Rough figures, taken from calculations and perturbed at random.

For an As-on-Ga antisite adjacent to Ga-site Be in zinc-blende GaAs (F4̄3m), the binding energy (neutral pair from neutral constituents, energy cost of separating the pair) expected from approximate HSE06 is about 1.2 eV.
The entry for a H interstitial defect adjacent to an O interstitial defect in c-Si records the approximate HSE06 binding energy (neutral pair from neutral constituents, energy cost of separating the pair) as about 0.23 eV.
With approximate HSE06, the binding energy (neutral pair from neutral constituents, energy cost of separating the pair) for a Se vacancy adjacent to a H interstitial defect in cubic ZnSe is 2.0 eV.
Approximate HSE06 puts the binding energy (neutral pair from neutral constituents, energy cost of separating the pair) for O-site C adjacent to a F interstitial defect in m-HfO₂ (remark: C_O–F_i can rearrange into a lower defect; the host may rearrange around F_i(0); F_i can rearrange into a lower defect) at about 3.67 eV.
Approximate HSE06 | Ga-site Ge adjacent to Ga-site Zn in β-Ga₂O₃ | binding energy (neutral pair from neutral constituents, energy cost of separating the pair) | 3.87 eV
Note that the approximate HSE06 binding energy (neutral pair from neutral constituents, energy cost of separating the pair) for Sc on Ga's site next to interstitial Ga in wurtzite GaN (P63mc) (remark: the host may rearrange around Sc_Ga–Ga_i(0)) is about 0.69 eV.
With the approximate HSE06 functional, the binding energy (neutral pair from neutral constituents, energy cost of separating the pair) for Hf-site Sc adjacent to an O vacancy in monoclinic HfO₂ works out to about 3.9 eV.
For an O vacancy adjacent to an O vacancy in Si₂N₂O (Cmc2₁), the binding energy (neutral pair from neutral constituents, energy cost of separating the pair) at the approximate HSE06 level of theory is about 0.4 eV.
The approximate HSE06 data give the binding energy (neutral pair from neutral constituents, energy cost of separating the pair) for O-site F adjacent to Be-site Li in wurtzite BeO as about 8.79 eV.
If you need the binding energy (neutral pair from neutral constituents, energy cost of separating the pair) for Hf-site Al adjacent to Hf-site Y in monoclinic HfO₂ (P2₁/c) (remark: the host may rearrange around Al_Hf–Y_Hf(0)), approximate HSE06 gives 1.44 eV.
